Estimates, from a fitted model

# ML-estimated atomic volume [Å³]; ML-estimated Debye characteristic temperature [K]; ML-estimated hardness [gigapascals]
BaGd2Ni0.8Cu0.2O5: 13.92 350 7.7
N0.8Si0.2: 13.72 470 6.4
K2NaSc0.98Cr0.02F6: 15.12 410 2.09
Ta2P0.92As0.08C: 13.30 470 9.9
La4MnAg6S10: 21.8 230 1.78
HgScF5: 13.26 240 2.02
tetragonal V8Cd [#139]: 14.62 370 4.21
MoH7S4NO7: 12.09 270 1.14